Read every value below as a machine-learned estimate of what the stated method would give, not as a calculation or measurement. Some random noise has been added.

Going by ML-estimated HSE06, the pair dissociation energy (energy needed to split the neutral pair into isolated neutral defects) for F substituting for O with Zn substituting for Cu as its nearest neighbour in Cu2O should be about 2.2 eV.
[ML-estimated HSE06] The defect-pair binding energy (all species neutral, positive for attraction) for the Al_i defect directly beside the Ti-on-Ga substitution in GaSb (F-43m) is about 1.1 eV.
Method: ML-estimated HSE06; property: pair binding energy; structure: P substituting for O with a single Ni atom replacing Si as its nearest neighbour in HfSiO4 (I41/amd) (remark: all defects neutral); value: about 4.09 eV.
ML-estimated HSE06 puts the neutral-pair binding energy for the W_i defect immediately neighbouring interstitial O in AlAs at about 1.0 eV.
